- titanium dioxide (TiO2) (space group I4_1/amd), manganese at an interstitial site, in the growth that favours it most: ML-r2SCAN with HSE06 band edges (remark: further charges may be stable) formation energy with Fermi level in mid gap -1.99 eV
- BaSn0.25Ti0.75O3/K0.5Na0.5TaO3 on NdScO3(001): an ML model of a dielectric-dependent hybrid + spin-orbit coupling (remark: this method failed a lab check) electron barrier from the first layer into the second 0.23 eV
- B10Nb61Ta29 glass: ML-r²SCAN (remark: a learned potential made the glass) density 10.44 g/cm³
- TiBa3 (space group Immm): ML-r²SCAN phonon-limited resistivity at 300 K 122 μΩ cm
- CaCdCoAs4Pd5 (space group R3m), (11-20) surface: ML-RPBE adsorption energy of H by RPBE -0.11 eV
- ordered In0.5Ga0.5O (space group I-4m2): ML-r²SCAN shear modulus 32.2 GPa
- Pm-3m BaZrO3(100) on I41/a BaWO4(001): ML-r2SCAN+rVV10 (remark: this method failed a lab check) work of separation 1.20 J/m²
- monolayer MoSSe (Se side down) on Sn(100): ML-r2SCAN+rVV10 unrelaxed work of separation 0.41 J/m²